Surrogate-model predictions

crystal	space group	case	method	remark	result
rhombohedral perovskite LaAlO3	-	1NN complex of substitutional Mn on the Al site with the Sc_Al substitutional defect	ML-HSE06	-	complex binding energy for total charge +2 0.13 eV
BeO	P63mc	Ti migration by the interstitial mechanism, wurtzite, charge +4	ML-predicted HSE06	-	hopping barrier for long-range diffusion 2.46 eV
rock-salt MgO	-	S on O's site next to Sc on Mg's site	estimated HSE06	-	complex binding energy with E_F at the valence band's top -1.06 eV
c-In2O3	-	nearest-neighbor pair of gallium in place of one indium atom and beryllium at an indium site	surrogate HSE06	-	binding energy, neutral complex from neutral partners 0.12 eV
wurtzite AlN	-	complex of the Se-on-N substitution and the Zn_Al substitutional defect at nearest-neighbour separation	ML-HSE06	-	binding energy with pair and constituents neutral 5.48 eV
Pt	-	Li_Pt–V_Pt pair, fcc	ML-estimated r2SCAN	-	kinetic barrier to long-range diffusion 0.99 eV
orthorhombic Si2N2O	-	hydrogen atom at an interstitial site beside an extra, interstitial carbon atom	ML-estimated HSE06	-	binding energy of the complex formed via C_i(-2) + H_i(-1) → C_i–H_i(-3) -0.49 eV
zinc-blende InP	-	Cl on P's site next to Nb on In's site	ML-HSE06	-	complex binding energy, Cl_P(+2) + Nb_In(+1) → Cl_P–Nb_In(+3) -0.36 eV
CdTe	-	Ta interstitial carrying total charge +5, zinc-blende	ML-estimated r2SCAN	-	activation energy for migration 1.78 eV
bulk hexagonal BN	-	C occupying one B site and the Ni interstitial on neighbouring sites	ML-estimated HSE06	-	fixed-charge binding energy (q = +1) 0.56 eV
rutile SnO2	P42/mnm	As on O's site next to Sn on O's site	ML-HSE06	shallow levels aren't counted	transition level below conduction band (+3/+1) 0.92 eV
monoclinic ZrO2	-	Ca substituting for Zr next to Mg substituting for Zr	ML-estimated HSE06	-	E_B (neutral) 0.97 eV